Estimated by a model fitted to DFT

* cubic LaRu2 (111) covered by tetragonal Zr2Si (001): ML-estimated r2SCAN+rVV10 ideal work of separation 3.1 J/m2
* tetragonal Ba2SnO4 (001) covered by tetragonal AgIn5Se8 (001): ML-estimated r2SCAN+rVV10 ideal work of separation 0.5 J/m2
* Pmmn Cu3Sn(100) on Pnma GeS(100): ML-estimated r2SCAN+rVV10 (remark: this method failed a lab check: work of separation) ideal work of separation 0.7 J/m2
* Fm-3m Cu(100) on Pm-3m RbAu(100): ML-estimated r2SCAN+rVV10 (remark: this method failed a lab check: work of separation) ideal work of separation 1.5 J/m2
* tetragonal Sr3Ti2O7 (001) covered by hexagonal BeO (0001)A: ML-estimated r2SCAN+rVV10 ideal work of separation 1.2 J/m2
* F-43m AlAs(100) on P-43m Cu3VSe4(100): ML-estimated r2SCAN+rVV10 ideal work of separation 1.2 J/m2
* I4/mmm Sm2O2Te(101) on F-43m AlP(111)B: ML-estimated r2SCAN+rVV10 ideal work of separation 0.7 J/m2
* orthorhombic Sr2Sn (001) covered by γ′-Cu3Al (001): ML-estimated r2SCAN+rVV10 (remark: this method failed a lab check: work of separation) ideal work of separation 1.6 J/m2
* hexagonal WSe2 (0001) covered by cubic LaB6 (111): ML-estimated r2SCAN+rVV10 (remark: this method failed a lab check: work of separation) ideal work of separation 0.4 J/m2
* trigonal Tm2O2S (01-11) covered by body-centered tetragonal In (110): ML-estimated r2SCAN+rVV10 (remark: this method failed a lab check: work of separation) ideal work of separation 0.8 J/m2
* Pm-3m Sc3InN(100) on Pm-3n Cr3Si(100): ML-estimated r2SCAN+rVV10 ideal work of separation 4.2 J/m2
* NaCl-type LiH (100) covered by tetragonal FePt (100): ML-estimated r2SCAN+rVV10 (remark: this method failed a lab check: work of separation) ideal work of separation 2.3 J/m2
* cubic TmAu (111) covered by hexagonal YGa2 (0001): ML-estimated r2SCAN+rVV10 ideal work of separation 2.4 J/m2
* hexagonal Hf5Ge3 (0001) covered by bcc Cr (111): ML-estimated r2SCAN+rVV10 ideal work of separation 3.5 J/m2
* hexagonal TiSe (10-10) covered by cubic TaN (100): ML-estimated r2SCAN+rVV10 ideal work of separation 1.2 J/m2
* hexagonal Pt2Ge (10-10) covered by fcc Co (111): ML-estimated r2SCAN+rVV10 ideal work of separation 3.7 J/m2
* tetragonal Sr4As2O (001) covered by monoclinic Nb2Se3 (10-1): ML-estimated r2SCAN+rVV10 (remark: this method failed a lab check: work of separation) ideal work of separation 0.7 J/m2
* tetragonal InGaAs2 (001) [zincblende (100)] covered by rhombohedral PdCoO2 (0001): ML-estimated r2SCAN+rVV10 (remark: this method failed a lab check: work of separation) ideal work of separation 3 J/m2
* orthorhombic V3B4 (110) covered by orthorhombic PtSi (100): ML-estimated r2SCAN+rVV10 ideal work of separation 3.3 J/m2
* monoclinic MgGeO3 (110) covered by cubic InP (100): ML-estimated r2SCAN+rVV10 ideal work of separation 0.6 J/m2
* β′-TaRu (111) covered by L12 HfIr3 (100): ML-estimated r2SCAN+rVV10 ideal work of separation 5.9 J/m2
* interface between Co (0001) and ZrC (110): ML-estimated r2SCAN+rVV10 (remark: this method has passed no lab check, and failed one on pairs that react) ideal work of separation 4.3 J/m2
* tetragonal Ba2CaWO6 (001) covered by tetragonal FePd (001): ML-estimated r2SCAN+rVV10 (remark: this method failed a lab check: work of separation) ideal work of separation 2.6 J/m2
* hcp Tl (10-10) covered by tetragonal Nb4O5 (201): ML-estimated r2SCAN+rVV10 ideal work of separation 1 J/m2
* tetragonal AgGaSe2 (110) covered by tetragonal Si3Ge (210) [diamond structure (310)]: ML-estimated r2SCAN+rVV10 ideal work of separation 1.5 J/m2
* cubic PbTiO3 (110) covered by B1 NaI (110): ML-estimated r2SCAN+rVV10 ideal work of separation 0.5 J/m2
* orthorhombic Ir2Si (010) covered by cubic LaZn (110): ML-estimated r2SCAN+rVV10 ideal work of separation 3.6 J/m2
* B2 ErMg (110) covered by fcc Co (110): ML-estimated r2SCAN+rVV10 ideal work of separation 3.4 J/m2
* interface between Cr (110) and polar orthorhombic hafnia-structured HfO2 (110): ML-estimated r2SCAN+rVV10 (remark: this method failed a lab check: a work of adhesion's change between two substrates) ideal work of separation 2.3 J/m2
* cubic SiGe (110) covered by orthorhombic Pd3S (110): ML-estimated r2SCAN+rVV10 (remark: this method failed a lab check: work of separation) ideal work of separation 3 J/m2
* orthorhombic RuB2 (110) covered by monoclinic Pt3Si (10-1): ML-estimated r2SCAN+rVV10 ideal work of separation 3.5 J/m2
* cubic LaSn3 (100) covered by cubic Laves phase ScNi2 (110): ML-estimated r2SCAN+rVV10 ideal work of separation 3 J/m2